Estimated by a model fitted to DFT

Task: estimate the ML-r2SCAN+rVV10 result for cubic ZnGa$_{2}$O$_{4}$ (100) grown on orthorhombic Sr$_{2}$Nb$_{2}$O$_{7}$ (010).
Answer: interfacial work of separation 0.93 J m⁻²

Q: What does ML-r2SCAN+rVV10 give for hexagonal Zn (10$\bar{1}$0) grown on hexagonal CuI (10$\bar{1}$0) (remark: this method failed a lab check: work of separation)?
A: The interfacial work of separation is 0.59 J m⁻².

Q: What does ML-r2SCAN+rVV10 give for cubic Ni$_{3}$Si (111) grown on trigonal PdTe$_{2}$ (0001)?
A: The interfacial work of separation is 1.78 J m⁻².

Task: estimate the ML-r2SCAN+rVV10 result for P6/mmm ScB2(10-11) on R32 Ni3S2(10-11).
Answer: interfacial work of separation 2.47 J m⁻²